# Machine-learning estimates for known or invented materials

[ML-r2SCAN] Cu host with Mn solute at T = 500 K: ΔG_seg (bulk → GB) = -0.24 eV
[ML-r2SCAN] Ru host with I solute at T = 650 K: ΔG_seg (bulk → GB) = -1.43 eV